Predictions of a model fitted to DFT for materials that may not exist.

| Compound | Symmetry | Case | Theory | Remark | Result |
|---|---|---|---|---|---|
| Cs3HgCl5 | I4/mcm | Hg vacancy, in the growth that favours it most | ML-r2SCAN+rVV10 with HSE06 band edges | further charges may be stable | defect formation energy E^f for a mid-gap Fermi level 1.5 eV |
| Li$_4$ZnAlAs$_3$ | Cm | H$_{i}$ defect | an ML model of the study of a defect (r2SCAN, against HSE06's band edges) | further charges may be stable | formation energy of the defect with the Fermi level at mid-gap, under growth conditions that favour it 1.6 eV |
| K$_5$OBrCl$_2$ | Immm | H$_{i}$ defect, in the growth regime where the defect forms most readily | ML-r2SCAN with HSE06 band edges | further charges may be stable | defect formation energy E^f for a mid-gap Fermi level 0.6 eV |
| LiVSeS | P6$_3$mc | Se$_{Li}$ defect, in the growth regime where the defect forms most readily | ML-r2SCAN with HSE06 band edges | further charges may be stable | defect formation energy E^f for a mid-gap Fermi level 2.1 eV |
| Hf3Ni4Bi4 | I-42m | interstitial P, in the growth that favours it most | ML-r2SCAN with HSE06 band edges | further charges may be stable | defect formation energy E^f for a mid-gap Fermi level 3.2 eV |
| CaBi$_2$O$_4$ | C2/m | Np$_{Ca}$ defect, in the growth regime where the defect forms most readily | ML-r2SCAN with HSE06 band edges | further charges may be stable | defect formation energy E^f for a mid-gap Fermi level -0.6 eV |
| BiMgNbO5 | P21/c | O vacancy, in the growth that favours it most | ML-r2SCAN with HSE06 band edges | further charges may be stable | defect formation energy E^f for a mid-gap Fermi level 0.8 eV |
| Zn7P10 | Fdd2 | S on P's site, in the growth that favours it most | ML-r2SCAN with HSE06 band edges | further charges may be stable | defect formation energy E^f for a mid-gap Fermi level 0.4 eV |
| ZnSiP2 | I-42d | interstitial Co, in the growth that favours it most | ML-r2SCAN with HSE06 band edges | further charges may be stable | defect formation energy E^f for a mid-gap Fermi level 2.4 eV |
| InAl$_3$N$_4$ | Cm | Pd$_{Al}$ defect | an ML model of the study of a defect (r2SCAN, against HSE06's band edges) | further charges may be stable | formation energy of the defect with the Fermi level at mid-gap, under growth conditions that favour it 5.5 eV |
| SiSeS | P2$_1$/c | Al$_{i}$ defect | an ML model of the study of a defect (r2SCAN+rVV10, against HSE06's band edges) | further charges may be stable | formation energy of the defect with the Fermi level at mid-gap, under growth conditions that favour it 2.8 eV |
| Ba$_3$As$_{14}$ | P2$_1$/c | C$_{As}$ defect, in the growth regime where the defect forms most readily | ML-r2SCAN+rVV10 with HSE06 band edges | further charges may be stable | defect formation energy E^f for a mid-gap Fermi level 2.6 eV |
| LiZnGaN$_2$ | P6$_3$mc | Vac$_{Ga}$ defect, in the growth regime where the defect forms most readily | ML-r2SCAN with HSE06 band edges | further charges may be stable | defect formation energy E^f for a mid-gap Fermi level 5.0 eV |
| SiAsSe | P2$_1$3 | F$_{Se}$ defect, in the growth regime where the defect forms most readily | ML-r2SCAN with HSE06 band edges | further charges may be stable | defect formation energy E^f for a mid-gap Fermi level 1.5 eV |
| Mg3ZnO4 | Cm | N on O's site, in the growth that favours it most | ML-r2SCAN with HSE06 band edges | further charges may be stable | defect formation energy E^f for a mid-gap Fermi level 3.0 eV |
| Bi$_4$Te$_5$S | R$\bar{3}$m | Pb$_{Bi}$ defect, in the growth regime where the defect forms most readily | ML-r2SCAN+rVV10 with HSE06 band edges | further charges may be stable | defect formation energy E^f for a mid-gap Fermi level 0.2 eV |
| sphalerite zinc telluride | - | Mo$_{Zn}$ defect, in the growth regime where the defect forms most readily | ML-r2SCAN+rVV10 with HSE06 band edges | further charges may be stable | defect formation energy E^f for a mid-gap Fermi level 2.4 eV |
| CaMgF$_4$ | Cmc2$_1$ | Vac$_{F}$ defect, in the growth regime where the defect forms most readily | ML-r2SCAN with HSE06 band edges | further charges may be stable | defect formation energy E^f for a mid-gap Fermi level -1.8 eV |
| C$_{16}$H$_{14}$Cl$_2$O$_3$ | P2$_1$ | Cl$_{i}$ defect, in the growth regime where the defect forms most readily | ML-r2SCAN with HSE06 band edges | further charges may be stable | defect formation energy E^f for a mid-gap Fermi level 1.9 eV |
| In3GaO6 | Ia-3 | Ga vacancy, in the growth that favours it most | ML-r2SCAN with HSE06 band edges | further charges may be stable | defect formation energy E^f for a mid-gap Fermi level 6.1 eV |
| Hg2CdZnS4 | I-42m | V on Zn's site, in the growth that favours it most | ML-r2SCAN with HSE06 band edges | further charges may be stable | defect formation energy E^f for a mid-gap Fermi level 0.2 eV |
| Bi2ZnTiO6 | R3 | Li on Zn's site, in the growth that favours it most | ML-r2SCAN with HSE06 band edges | further charges may be stable | defect formation energy E^f for a mid-gap Fermi level -0.3 eV |
| B4Se3 | Pnnm | interstitial Pd | an ML model of the study of a defect (r2SCAN+rVV10, against HSE06's band edges) | further charges may be stable | formation energy of the defect with the Fermi level at mid-gap, under growth conditions that favour it 2.5 eV |
| silicon carbide | P6$_3$mc | substitutional vanadium on the silicon site, in the growth regime where the defect forms most readily | ML-r2SCAN with HSE06 band edges | further charges may be stable | defect formation energy E^f for a mid-gap Fermi level 2.7 eV |